Machine-learning estimates, not calculations

- film of NiAs-type RhTe(10-10) on cubic YSb(100): estimated r2SCAN+rVV10 W_sep 0.49 J m⁻²
- film of orthorhombic Mo2C(101) on orthorhombic CaBr2(100): estimated r2SCAN+rVV10 (remark: this method failed a lab check: work of separation) W_sep 0.8 J m⁻²
- Cm ScAl3N4(010) [wurtzite (11-20)] on R-3 MnTiO3(01-12): estimated r2SCAN+rVV10 W_sep 2.85 J m⁻²
- I4/mmm Ba3In2O6(001) on R-3m AgInO2(01-12): estimated r2SCAN+rVV10 W_sep 0.88 J m⁻²
- film of hexagonal Ta2GaC(0001) on NaCl-type NdTe(100): estimated r2SCAN+rVV10 W_sep 2.17 J m⁻²
- film of orthorhombic Y3TaO7(100) on orthorhombic Y3GaO6(110): estimated r2SCAN+rVV10 W_sep 1.69 J m⁻²
- film of tetragonal Y2Ge2O7(001) on NaCl-type LuN(100): estimated r2SCAN+rVV10 W_sep 1.39 J m⁻²
- P21/m ZrTe3(001) on Pnnm CaCl2(010): estimated r2SCAN+rVV10 (remark: this method failed a lab check: work of separation) W_sep 0.29 J m⁻²
- film of tetragonal TaMoN(001) on α-Al(110): estimated r2SCAN+rVV10 W_sep 1.35 J m⁻²
- film of cubic Nb3Ge(111) on rhombohedral Sb(0001): estimated r2SCAN+rVV10 W_sep 2.28 J m⁻²
- film of palmierite-type Sr3V2O8(0001) on trigonal SnS2(0001): estimated r2SCAN+rVV10 W_sep 0.3 J m⁻²
- film of L21 Co2FeAl(111) on hexagonal Zr3Al3C5(0001): estimated r2SCAN+rVV10 W_sep 3.19 J m⁻²
- film of cubic HfN(100) on orthorhombic Ag2SiO3(001): estimated r2SCAN+rVV10 (remark: this method failed a lab check: work of separation) W_sep 2.33 J m⁻²
- film of cubic MgAu(110) on 4H-CdBr2(0001): estimated r2SCAN+rVV10 (remark: this method failed a lab check: work of separation) W_sep 0.32 J m⁻²
- I-42m Cu2WS4(001) on Fm-3m YN(100): estimated r2SCAN+rVV10 W_sep 0.51 J m⁻²
- film of α-W(110) on tetragonal PrOCl(001): estimated r2SCAN+rVV10 (remark: this method failed a lab check: work of separation) W_sep 0.61 J m⁻²
- film of B2 TiRe(111) on rhombohedral CdCl2(0001): estimated r2SCAN+rVV10 (remark: this method failed a lab check: work of separation) W_sep 0.57 J m⁻²
- film of SiO2(100) [I-42d] on cubic CdSe(110): estimated r2SCAN+rVV10 W_sep 1.11 J m⁻²
- Fd-3m Pd13Te3(111) on P63/mmc NbSe2(0001): estimated r2SCAN+rVV10 W_sep 1.5 J m⁻²
- film of orthorhombic NiSi(111) on tetragonal TaP(101): estimated r2SCAN+rVV10 W_sep 3.62 J m⁻²
- Fm-3m Pt(111) on Pm-3m ErMg(100): estimated r2SCAN+rVV10 W_sep 4.98 J m⁻²
- film of orthorhombic RuB2(001) on monoclinic SrGa4O7(100): estimated r2SCAN+rVV10 (remark: this method failed a lab check: work of separation) W_sep 2.55 J m⁻²
- film of tetragonal HfH2(101) on rhombohedral PdCoO2(01-12): estimated r2SCAN+rVV10 W_sep 2.87 J m⁻²
- film of hexagonal Ta2GaC(0001) on cubic TbHg(100): estimated r2SCAN+rVV10 W_sep 3.46 J m⁻²